ML-r2SCAN+rVV10 predicts that Nb(110) on In2O3(01−12) (corundum structure) (remark: this method failed a lab check) has a work of interfacial separation per unit area of 3.37 J/m^2.
ML-r2SCAN+rVV10 gives Li(110) on Mo2N(100) (anti-anatase structure) (remark: this method failed a lab check) a work of interfacial separation per unit area of 2.17 J/m^2.
ML-r2SCAN+rVV10 predicts that the GeO2(110) (rutile type)/V(110) interface (remark: this method failed a lab check) has a work of interfacial separation per unit area of 3.27 J/m^2.
ML-r2SCAN+rVV10 predicts that the lithium niobate-type LiTaO3(11−20)/Zr(0001) interface (remark: this method failed a lab check) has a work of interfacial separation per unit area of 2.63 J/m^2.
ML-r2SCAN+rVV10 predicts that Ag(001) on HfC(001) (rock salt structure) (remark: this method failed a lab check) has a work of interfacial separation per unit area of 1.69 J/m^2.
ML-r2SCAN+rVV10 predicts that the rutile-type SnO2(110)/In(101) interface (remark: this method failed a lab check) has a work of interfacial separation per unit area of 1.33 J/m^2.
ML-r2SCAN+rVV10 gives the MgB-terminated aluminium diboride-type MgB2(10−14)/CoAl(110) interface (remark: this method failed a lab check) a work of interfacial separation per unit area of 2.78 J/m^2.
ML-r2SCAN+rVV10 gives CuAu(101) on MoSi-ended Mo3Si(001) (A15 structure) (remark: this method failed a lab check) a work of interfacial separation per unit area of 3.11 J/m^2.
ML-r2SCAN+rVV10 gives the Ti-terminated 312 MAX-type Ti3SiC2(0001)/Au(111) interface (remark: this method failed a lab check) a work of interfacial separation per unit area of 4.34 J/m^2.
ML-r2SCAN+rVV10 gives Rh(111) on W-ended W2B(001) (CuAl2 structure) (remark: this method failed a lab check) a work of interfacial separation per unit area of 6.19 J/m^2.
ML-r2SCAN+rVV10 gives the Al-terminated 211 MAX-type Ta2AlC(0001)/Sb(0001) interface (remark: this method failed a lab check) a work of interfacial separation per unit area of 1.04 J/m^2.
ML-r2SCAN+rVV10 predicts that the B-terminated rhenium diboride-type ReB2(0001)/Ba(110) interface (remark: this method failed a lab check) has a work of interfacial separation per unit area of 2.14 J/m^2.
ML-r2SCAN+rVV10 predicts that Au(111) on TeO2(101) (paratellurite structure) (remark: this method failed a lab check) has a work of interfacial separation per unit area of 0.52 J/m^2.
ML-r2SCAN+rVV10 predicts that the Ta-terminated TaN(10−12) (tungsten carbide type)/Rh(111) interface (remark: this method failed a lab check) has a work of interfacial separation per unit area of 5.23 J/m^2.
ML-r2SCAN+rVV10 gives the wolframite-type MgWO4(−111)/V(110) interface (remark: this method failed a lab check) a work of interfacial separation per unit area of 2.61 J/m^2.
ML-r2SCAN+rVV10 predicts that the cubic perovskite-type SrMoO3(110)/Cu(111) interface (remark: this method failed a lab check) has a work of interfacial separation per unit area of 1.50 J/m^2.
ML-r2SCAN+rVV10 predicts that the Sn-terminated orthorhombic perovskite-type SrSnO3(010)/W(110) interface (remark: this method failed a lab check) has a work of interfacial separation per unit area of 3.09 J/m^2.
ML-r2SCAN+rVV10 gives the tugarinovite-type MoO2(010)/RuAl(110) interface (remark: this method failed a lab check) a work of interfacial separation per unit area of 2.11 J/m^2.
ML-r2SCAN+rVV10 predicts that the rock salt-type NbC(001)/W(110) interface (remark: this method failed a lab check) has a work of interfacial separation per unit area of 3.98 J/m^2.
ML-r2SCAN+rVV10 gives the YB-terminated aluminium diboride-type YB2(11−21)/Al(111) interface (remark: this method failed a lab check) a work of interfacial separation per unit area of 2.32 J/m^2.
ML-r2SCAN+rVV10 predicts that the orthorhombic perovskite-type NaTaO3(001)/Pt(001) interface (remark: this method failed a lab check) has a work of interfacial separation per unit area of 1.17 J/m^2.
ML-r2SCAN+rVV10 predicts that the SiO2(0001) (quartz type)/Bi(0001) interface (remark: this method failed a lab check) has a work of interfacial separation per unit area of 0.19 J/m^2.
ML-r2SCAN+rVV10 gives the X1 oxyorthosilicate-type La2SiO5(100)/In(101) interface (remark: this method failed a lab check) a work of interfacial separation per unit area of 0.76 J/m^2.
ML-r2SCAN+rVV10 predicts that the ilmenite-type MgTiO3(0001)/Os(0001) interface (remark: this method failed a lab check) has a work of interfacial separation per unit area of 0.85 J/m^2.